Estimates, from a fitted model

The reference value for the ML-estimated mean atomic volume of Cs2UCuI2O12 is 17.57 Å³.